Surrogate-model predictions

wurtzite GaN [P63mc], complex of substitutional O on the N site and one O atom in an interstitial position at nearest-neighbour separation / ML-HSE06 / energy lowering upon pairing, O_N(+1) + O_i(0) → O_N–O_i(+1): 0.4 eV
θ-Al2O3 [C2/m], substitutional Zr on the Al site paired with interstitial C at nearest-neighbour distance / ML-estimated HSE06 (remark: shallow levels aren't counted) / +2/+1 ionization level above the VBM: 2.25 eV
zinc-blende GaP, +2 state of Co interstitial / surrogate r2SCAN / energy barrier for diffusion (excluding formation): 0.67 eV
monoclinic HfO2, interstitial Cu next to interstitial Fe / surrogate HSE06 / binding energy (attraction positive) for Cu_i(+2) + Fe_i(+3) → Cu_i–Fe_i(+5): -0.98 eV
zinc-blende InP [F-43m], one Ti atom in place of a host In atom and Ca occupying one In site on neighbouring sites / estimated HSE06 / binding energy (positive if they attract) (Ca_In(-1) + Ti_In(0) → Ca_In–Ti_In(-1)): 0.07 eV
germanium, +2 state of Mn_Ge + V_Ge complex / ML-r2SCAN / diffusion barrier: 1.1 eV
rutile GeO2 [P42/mnm], interstitial F next to interstitial vanadium (V, which isn't a vacancy) / ML-HSE06 / binding energy Eb (F_i′ + vanadium_i^•• ⇌ (F_i–vanadium_i)^•, positive means attraction): 1.34 eV
bixbyite In2O3, Mo substituting for In paired with a N atom at an interstitial site / estimated HSE06 (remark: shallow levels aren't counted) / thermodynamic charge transition level (+4/+2) from the valence band: 0.53 eV